Estimated by a model fitted to DFT

Q: What does ML-estimated r²SCAN+rVV10 give for Pm-3m ScPt3(111) on F-43m ZnS(110) (remark: this method failed a lab check: work of separation)?
A: The work of separation is 1.4 J/m².

Task: estimate the ML-estimated r²SCAN+rVV10 result for PdCoO2(0001) deposited on TbMg(100).
Answer: work of separation 5.8 J/m²